# Learned estimates of DFT results for real and hypothetical materials

Within an ML model of a learned potential, amorphous Se-Ge-Si-Sb (34 at.% Ge, 16 at.% Si and 10 at.% Sb, balance Se) is found to have a mass density of 4.3 g/cm³. amorphous AlSiLaON (29.5 at.% Al, 9.7 at.% Si, 2.9 at.% La, 37.6 at.% O and 20.3 at.% N) was studied in an ML model of a learned potential, where its mass density equals 3.3 g/cm³. amorphous Se-Sb-As-Ge (24 at.% Sb, 23 at.% As and 16 at.% Ge, balance Se) was studied in an ML model of a learned potential, where its mass density equals 5.0 g/cm³. Within an ML model of a learned potential, amorphous tantalum silicon oxide (Ta0.63Si0.37O2.315) is found to have a mass density of 5.0 g/cm³. Within an ML model of a learned potential, amorphous silicon magnesium aluminum titanium oxide (Si0.46Mg0.32Al0.15Ti0.07O1.605) is found to have a mass density of 2.6 g/cm³. amorphous tellurium tantalum oxide (Te0.86Ta0.14O2.07) was studied in an ML model of a learned potential, where its mass density equals 5.0 g/cm³. amorphous As15Si24S61 was studied in an ML model of a learned potential, where its mass density equals 2.0 g/cm³. Within an ML model of a learned potential, amorphous Ge44Sb7Se49 is found to have a mass density of 4.7 g/cm³.